compound	method	remark	barrier height ΦBn [eV]
ML α-In₂Se₃ (tetrahedral In down)/PtTe₂	ML-r2SCAN+rVV10 with HSE06 band edges	this method failed a lab check	0.39
ML PtTe₂/AuIn₂(111)	ML-r2SCAN+rVV10 with HSE06 band edges	this method failed a lab check	0.70
ML GaS/Pb(111)	ML-r2SCAN+rVV10 with HSE06 band edges	this method failed a lab check	0.45
ML BiOI/W(111)	ML-r2SCAN+rVV10 with HSE06 band edges	this method failed a lab check	-0.68
ML BiOBr/Au(110)	ML-r2SCAN+rVV10 with HSE06 band edges	this method failed a lab check	-0.28
monolayer MoS2 on WSi2(110)	ML-r2SCAN+rVV10 with HSE06 band edges	this method failed a lab check	0.50
ML SnS₂/Ta(110)	ML-r2SCAN+rVV10 with HSE06 band edges	this method failed a lab check	1.09
monolayer α-In2Se3 (octahedral In down) on Au(110)	ML-r2SCAN+rVV10 with HSE06 band edges	this method failed a lab check	-0.49
ML arsenene/Ru(101̄1)	ML-r2SCAN+rVV10 with HSE06 band edges	this method failed a lab check	0.92
ML HfS₂/Ti₃C₂Cl₂	ML-r2SCAN+rVV10 with HSE06 band edges	this method failed a lab check	0.24
monolayer ZrSe3 on graphite	ML-r2SCAN+rVV10 with HSE06 band edges	this method failed a lab check	0.39
monolayer ZrSe3 on NiSi2(110)	ML-r2SCAN+rVV10 with HSE06 band edges	this method failed a lab check	0.36
ML TiS₃/graphite	ML-r2SCAN+rVV10 with HSE06 band edges	this method failed a lab check	0.30
ML MoSSe (S side down)/AuAl₂(111)	ML-r2SCAN+rVV10 with HSE06 band edges	this method failed a lab check	0.38
ML PdS₂/Bi(011̄2)	ML-r2SCAN+rVV10 with HSE06 band edges	this method failed a lab check	0.46
ML MoS₂/ZrC(100)	ML-r2SCAN+rVV10 with HSE06 band edges	this method failed a lab check	0.17